Approximate values: calculated results with some random noise added.

The approximate DFT-HSE06 value of the (+1/+3) defect level below the bottom of the conduction band for Ga on Cd's site next to a vacancy of Te in zinc-blende CdTe (F-43m) is about 1.3 eV.
With the approximate DFT-HSE06 functional, the shift of the VBO and CBO (In0.5Al0.5As − InP) for Ga in place of Al or In at the interface of In0.5Al0.5As on InP(001) (1.43×10¹⁴ per cm²) works out to 0.00 eV.
Method: approximate DFT-r2SCAN; property: grain-boundary segregation free energy ΔG_seg; structure: Sr in Mo at 800 K; value: -2.2 eV.
Using approximate r²SCAN+rVV10 with HSE06 band edges, we find that the valence band step from HfSe3 to CdI2 for HfSe3 on CdI2 (remark: this method failed a lab check: barrier for holes) is -0.85 eV.
Going by approximate DFT-r2SCAN, the upper bound on the 3D migration barrier for Au_i diffusion in aluminum nitride (AlN) (1- charge state) should be 2.2 eV.
Here the migration energy (Em) for three-dimensional transport for Sb migration by the interstitial mechanism in SrTiO3 (I4/mcm, tetragonal, charge +5) is given by approximate DFT-HSE06 as 3.82 eV.
For the metastable (+2/+3) defect level above the top of the valence band for F on the O site next to N on the O site in cubic yttria, the approximate DFT-r2SCAN value is 0.7 eV.
